These calculated values have been blurred a little, so none is exact

Within approximate HSE06, the Ti_Hf-V_O pair in monoclinic HfO2 is found to have an energy lowering upon pairing, Ti_Hf(-1) + v_O(+1) → Ti_Hf–v_O(0) of 0.71 eV.